Estimates, from a fitted model

Sn0.4Te0.32Pb0.68Se0.6 datasheet
ML-estimated Debye temperature θ_D (typ.): 192 kelvin

GaTi datasheet
ML-estimated average volume per atom (typ.): 15.2 Å³

Ti3Si0.28Ge0.72C2 datasheet
ML-estimated tensile modulus (typ.): 318 GPa

YbSe8Sb4 datasheet
ML-estimated band gap (typ.): 0.8 eV

Nb0.3Zr0.7 datasheet
ML-estimated Debye temperature θ_D (typ.): 206 kelvin

LiSc(IO3)4 datasheet
ML-estimated band gap (typ.): 4.4 eV

Nb2Pd3 datasheet
ML-estimated enthalpy of formation (typ.): -0.33 eV/atom

Na2RhC2 datasheet
ML-estimated highest Γ-point phonon frequency (typ.): 1705 cm^-1

Co2.61Ni0.39O4 datasheet
ML-estimated band gap (typ.): 1.5 eV

WCu2 datasheet
ML-estimated C11 (typ.): 282 GPa

HoNb3S6 datasheet
ML-estimated band gap (typ.): 0.8 eV

CsBa2Ta3O10 datasheet
ML-estimated band gap (typ.): 3.7 eV

K4Al3CdAs5 datasheet
ML-estimated band gap (typ.): 1.2 eV

Cs3ZnIn3Se7 datasheet
ML-estimated isotropic shear modulus (typ.): 10.4 GPa

KZnH3C6N6 datasheet
ML-estimated average volume per atom (typ.): 17.4 Å³

AgCu3TiSe4 datasheet
ML-estimated band gap (typ.): 0.48 eV